Machine-learning estimates, not calculations

When 413 MAX phase AlTi₄N₃(0001) grown on orthorhombic Ta₃N₅(001) is calculated with ML-estimated r2SCAN+rVV10 (remark: this method failed a lab check: work of separation), the W_sep is 4.83 J/m2.

When Al(001) on a BaF₂(111) (fluorite type) substrate is calculated with ML-estimated r2SCAN+rVV10 (remark: this method failed a lab check: a work of adhesion's change between two substrates), the W_sep is 0.49 J/m2.

We ran ML-estimated r2SCAN+rVV10 on R-3m NaYS2(0001) on P-3m1 CaMg2Sb2(0001) and found that its W_sep is 0.52 J/m2.

We ran ML-estimated r2SCAN+rVV10 on tetragonal FePt(101) grown on orthorhombic GeSe(100) (remark: this method failed a lab check: work of separation) and found that its W_sep is 1.39 J/m2.

When cubic ZrOS(110) grown on cubic KMgF₃(110) is calculated with ML-estimated r2SCAN+rVV10, the W_sep is 1.13 J/m2.

We ran ML-estimated r2SCAN+rVV10 on Cr(110) on a MoC(101̄0) (tungsten carbide type) substrate (remark: this method has passed no lab check, and failed one on pairs that react) and found that its W_sep is 5.3 J/m2.

We ran ML-estimated r2SCAN+rVV10 on P-3m1 BaMg2As2(10-11) on P-3m1 CaMg2N2(10-11) and found that its W_sep is 0.93 J/m2.

When K(110) on a BeO(112̄0) (wurtzite type) substrate is calculated with ML-estimated r2SCAN+rVV10 (remark: this method failed a lab check: a work of adhesion's change between two substrates), the W_sep is 0.4 J/m2.

We ran ML-estimated r2SCAN+rVV10 on α-Th(100) grown on orthorhombic Y₃TaO₇(100) (remark: this method failed a lab check: work of separation) and found that its W_sep is 1.44 J/m2.

We ran ML-estimated r2SCAN+rVV10 on tetragonal Ta₂B(001) grown on cubic MgPd(100) and found that its W_sep is 3.94 J/m2.

We ran ML-estimated r2SCAN+rVV10 on Fm-3m PbSe(111) on Cmce LaOS(110) and found that its W_sep is 0.9 J/m2.

We ran ML-estimated r2SCAN+rVV10 on cubic ZrIr₃(111) grown on cubic CeO₂(110) (remark: this method failed a lab check: work of separation) and found that its W_sep is 1.79 J/m2.